| compound | functional | remark | material density [g cm⁻³] |
|---|---|---|---|
| amorphous Ta33Nb31Hf22Bi14 oxide | ML-r2SCAN+rVV10 | a learned potential made the glass | 6.98 |
| a-Ti<sub>0.13</sub>Sb<sub>0.62</sub>S<sub>0.25</sub> | ML-r2SCAN+rVV10 | a learned potential made the glass | 5.24 |
| a-Si<sub>0.4</sub>Te<sub>0.03</sub>Se<sub>0.57</sub> | ML-r2SCAN+rVV10 | a learned potential made the glass | 3.23 |
| a-Zn<sub>0.55</sub>In<sub>0.17</sub>Se<sub>0.28</sub> | ML-r2SCAN+rVV10 | a learned potential made the glass | 5.76 |
| a-Si<sub>0.59</sub>Ti<sub>0.41</sub>O<sub>2</sub> | ML-r2SCAN+rVV10 | a learned potential made the glass | 2.71 |
| a-Ta<sub>0.21</sub>Sn<sub>0.17</sub>Te<sub>0.09</sub>Se<sub>0.53</sub> | ML-r2SCAN+rVV10 | a learned potential made the glass | 6.66 |
| amorphous Nb51Ni49 oxynitride with 20% N | ML-r2SCAN+rVV10 | a learned potential made the glass | 5.25 |
| a-Ni<sub>0.82</sub>N<sub>0.18</sub> | ML-r2SCAN meta-GGA | a learned potential made the glass | 8.18 |
| amorphous In47W27Cu26 oxide | ML-r2SCAN+rVV10 | a learned potential made the glass | 6.67 |
| a-Y<sub>0.48</sub>P<sub>0.52</sub> | ML-r2SCAN meta-GGA | a learned potential made the glass | 4.43 |
| a-Si<sub>0.75</sub>B<sub>0.14</sub>Ti<sub>0.11</sub>O<sub>1.93</sub> | ML-r2SCAN+rVV10 | a learned potential made the glass | 2.26 |
| Fe<sub>0.67</sub>Co<sub>0.26</sub>P<sub>0.07</sub> amorphous alloy | ML-r2SCAN meta-GGA | a learned potential made the glass | 7.75 |
| a-Si<sub>0.76</sub>B<sub>0.17</sub>P<sub>0.07</sub>O<sub>1.95</sub> | ML-r2SCAN+rVV10 | a learned potential made the glass | 2.17 |
| a-Co<sub>0.48</sub>Ga<sub>0.06</sub>B<sub>0.34</sub>C<sub>0.12</sub> | ML-r2SCAN meta-GGA | a learned potential made the glass | 7.28 |
| amorphous hafnium silicon oxynitride (Si/(Hf+Si) = 0.24, N/(N+O) = 0.54) | ML-r2SCAN+rVV10 | a learned potential made the glass | 8.58 |
| amorphous silicon boron oxynitride (B/(Si+B) = 0.28, N/(N+O) = 0.61) | ML-r2SCAN+rVV10 | a learned potential made the glass | 2.59 |
| amorphous Ti92Al8 oxide | ML-r2SCAN+rVV10 | a learned potential made the glass | 3.87 |
| a-Zr<sub>0.37</sub>Al<sub>0.33</sub>Hf<sub>0.3</sub>O<sub>1.84</sub> | ML-r2SCAN+rVV10 | a learned potential made the glass | 6.20 |
| a-Si<sub>0.09</sub>S<sub>0.91</sub> | ML-r2SCAN+rVV10 | a learned potential made the glass | 2.05 |
| amorphous tantalum hafnium oxynitride (Hf/(Ta+Hf) = 0.5, N/(N+O) = 0.4) | ML-r2SCAN+rVV10 | a learned potential made the glass | 9.58 |
| a-Sn<sub>0.56</sub>Zn<sub>0.36</sub>Ga<sub>0.08</sub>O<sub>1.6</sub> | ML-r2SCAN+rVV10 | a learned potential made the glass | 6.26 |
| a-Si<sub>0.45</sub>B<sub>0.37</sub>Na<sub>0.18</sub>O<sub>1.55</sub> | ML-r2SCAN+rVV10 | a learned potential made the glass | 2.16 |
| amorphous Mo70Sr23Nb7 oxide | ML-r2SCAN+rVV10 | a learned potential made the glass | 4.74 |
| a-Ag<sub>0.59</sub>Ge<sub>0.08</sub>Sb<sub>0.33</sub> | ML-r2SCAN+rVV10 | a learned potential made the glass | 8.26 |